Machine-learning estimates, not calculations

ML-predicted HSE06 run on o-HfO2 (space group Pca21), pair made of Na at an interstitial site and a substitutional Mg impurity at the Hf site finished: complex binding energy (energy released on pairing) for EF at midgap = 1 eV